At the ML-r²SCAN level, the (010) surface of ZnGa2TiO6 (Pna21) shows an IP of 7.2 eV.

According to ML-r²SCAN+rVV10 with HSE06 band edges, monolayer MoTe2 on Nb(100) (remark: this method failed a lab check) has an n-SBH of 0.7 eV.

At the ML-r²SCAN level, a Zr3Sn gate electrode on HfO2 (remark: a learned potential made the glass; this method failed a lab check) shows an effective workfunction Φ_eff of 3.5 eV.

At the ML-r²SCAN level, (Ga,Li)Ox-inserted amorphous SiO2/HfO2 at a cation dose of 10.9×10¹⁴ cm⁻² (50% Ga, 50% Li) (remark: a learned potential made the glass; this method failed a lab check; the HfO2 is largely crystalline) shows a shift in threshold voltage of -0.53 V.

According to ML-r²SCAN+rVV10, a-Hf0.56Cr0.25O0.06H0.13 (mass density 2.374 g cm⁻³) (remark: a learned potential made the glass) has a ΔEf of -0.2 eV/atom.

At the ML-r²SCAN+rVV10 level, CdCoGd4 (#59) shows a plasma frequency ωp of 2.0 eV.

At the ML-r²SCAN+rVV10 with HSE06 band edges level, La on Hg's site in HgGa4Sb4Te (R3m) (remark: further charges may be stable) shows a charge-state transition level (0/+1) referenced to the VBM of 0.5 eV.

According to ML-DD-RSH-CAM, Ge on B's site in AgBO2 (Cc) (remark: further charges may be stable) has a charge-state transition level (0/+1) referenced to the VBM of 1.7 eV.

According to ML-r²SCAN, an AlBeO8Rb3Si2(102) slab (#2) (from the bulk band edges) has an IP of 5.3 eV.

According to ML-r²SCAN+rVV10, CoGa7Sb8 (#216) has a B0 of 57 GPa.

At the ML-r²SCAN level, O6Y2ZnZr (#15) shows a static relative permittivity of 21.

According to ML-r²SCAN, As2La2O2PdTi (#115) has a B0 of 89 GPa.

According to ML-r²SCAN+rVV10, tetragonal AgGaS2(101)/orthorhombic Ag2SiO3(001) (remark: this method failed a lab check) has a work per unit area to separate the interface into two free surfaces of 1.3 J m-2.

According to ML-HSE, an O4STi(-112) slab (#2) (from the bulk band edges) has an IP of 7.5 eV.

According to ML-r²SCAN+rVV10, Sc3AsTe3 (P63/m) has a shear modulus of elasticity of 28 GPa.

According to ML-r²SCAN+rVV10, a-SiMgOxNy (Si:Mg = 89:11, O:N = 50:50) (remark: a learned potential made the glass) has a ΔEf of -1.9 eV/atom.